## monoclinic K2AgGaAs2 (Cc), 300 K
ML-r²SCAN+rVV10 results
κ_lat without phonon-isotope scattering: 0.96 W/(m·K)

## tetragonal LaOF(101) on top of trigonal HfS2(0001)
ML-r²SCAN+rVV10 with HSE06 band edges results
valence band offset (film relative to the substrate): 0.12 eV